# Learned estimates of DFT results for real and hypothetical materials

When a copper-site vacancy (V_Cu) in SrCu2GeS4 (P3121, no. 152) is calculated with ML-HSE06 (remark: further charges may be stable), the (0/1-) thermodynamic transition level above the valence band edge is 0.11 eV. When silicon on the vanadium site (Si_V) in K3VO3Se (R32, no. 155) is calculated with ML-r2SCAN with HSE06 band edges (remark: further charges may be stable), the (0/1-) thermodynamic transition level above the valence band edge is 1.26 eV. When chromium on the zinc site (Cr_Zn) in ZnO (P63mc, no. 186) is calculated with ML-PBE0 (remark: further charges may be stable), the (0/1-) thermodynamic transition level above the valence band edge is 3.37 eV. We ran ML-HSE06 on nitrogen on the sulfur site (N_S) in HfS2 (P-3m1, no. 164) (remark: further charges may be stable) and found that its (0/1-) thermodynamic transition level above the valence band edge is 0.01 eV. When titanium on the zirconium site (Ti_Zr) in ZrO2 (P21/c, no. 14) is calculated with ML-PBE0 (remark: further charges may be stable), the (0/1-) thermodynamic transition level above the valence band edge is 4.11 eV. We ran ML-r2SCAN with HSE06 band edges on nitrogen on the oxygen site (N_O) in NiO2 (P21/c, no. 14) (remark: further charges may be stable) and found that its (0/1-) thermodynamic transition level above the valence band edge is 1.47 eV. We ran ML-HSE06 on aluminum on the silicon site (Al_Si) in Ba2MgSi2O7 (P-421m, no. 113) (remark: further charges may be stable) and found that its (0/1-) thermodynamic transition level above the valence band edge is 1.34 eV. We ran ML-DD-RSH-CAM on a selenium-site vacancy (V_Se) in Al2Te2Se (Cmc21, no. 36) (remark: further charges may be stable) and found that its (0/1-) thermodynamic transition level above the valence band edge is 2.11 eV.